ML-r²SCAN gives a (010) slab of orthorhombic Rb8Si3Sb2P12O45 (space group Pbcn, #60) an ionization potential of 6.26 eV. ML-r2SCAN+D4 predicts that a (10-1) slab of triclinic Cd4Zn4As3PBr4 (space group P-1, #2) has an ionization potential of 5.51 eV. ML-r²SCAN gives a (001) slab of tetragonal La2PoO2 (space group I4/mmm, #139) an ionization potential of 5.79 eV. ML-r²SCAN predicts that a (11-1) slab of monoclinic CsAs3O8 (space group C2/c, #15) has an ionization potential of 6.98 eV. ML-r2SCAN+U+rVV10 predicts that a (001) slab of monoclinic V2ZrO5 (space group C2/m, #12) has an ionization potential of 4.83 eV. ML-r2SCAN+rVV10 predicts that a (100) slab of cubic NbCu3Te4 (space group P-43m, #215) has an ionization potential of 4.57 eV. ML-r²SCAN gives a (100) slab of monoclinic Nb7Cu6LuO22 (space group C2, #5) an ionization potential of 5.57 eV. ML-r2SCAN+rVV10 predicts that a (112) slab of tetragonal Sn2RuNiTa2 (space group I-42d, #122) has an ionization potential of 4.41 eV. ML-r²SCAN gives a (101) slab of triclinic C14H6N6Se (space group P1, #1) an ionization potential of 5.82 eV. ML-r2SCAN+rVV10 gives a (10-1) slab of monoclinic Sc2Ge2O7 (space group C2/m, #12) an ionization potential of 7.63 eV. ML-r2SCAN+rVV10 gives a (11-1) slab of monoclinic Ba2GeN2 (space group P21/c, #14) an ionization potential of 2.22 eV. ML-r²SCAN gives the (110) surface of Ca2PdO4 (space group P4122) an ionization potential of 4.34 eV. ML-r2SCAN+rVV10 gives a (310) slab of monoclinic Al2GeSiS6 (space group Cc, #9) an ionization potential of 6.02 eV. ML-r2SCAN+U gives the (110) surface of RbCuO (space group Cmcm) an ionization potential of 1.91 eV. ML-r²SCAN gives the (100) surface of NaBaNbTcO6 (space group F-43m) an ionization potential of 3.14 eV. ML-r²SCAN predicts that a (001) slab of tetragonal Ag4La3AcS16 (space group P4/nbm, #125) has an ionization potential of 5.55 eV. ML-r²SCAN predicts that a (010) slab of triclinic Ga4Al2Mg3Se12 (space group P-1, #2) has an ionization potential of 5.98 eV. ML-r²SCAN predicts that a (100) slab of orthorhombic Zn2NH2Cl3 (space group Pmn21, #31) has an ionization potential of 7.23 eV. ML-r2SCAN+rVV10 predicts that a (023) slab of orthorhombic PdRb2S (space group Cmcm, #63) has an ionization potential of 1.82 eV. ML-r²SCAN gives a (110) slab of monoclinic Bi2TlRb2KF12 (space group Cc, #9) an ionization potential of 6.99 eV. ML-r²SCAN predicts that a (100) slab of orthorhombic K2Se3 (space group Pnma, #62) has an ionization potential of 4.57 eV. ML-r2SCAN+U+rVV10 gives a (100) slab of monoclinic WTi2O6 (space group C2/m, #12) an ionization potential of 5.47 eV. ML-r2SCAN+U predicts that a (10-1) slab of monoclinic Ga2CaO4 (space group C2/c, #15) has an ionization potential of 6.53 eV. ML-r2SCAN+rVV10 predicts that a (230) slab of orthorhombic GaCdSbS (space group Pmn21, #31) has an ionization potential of 5.20 eV.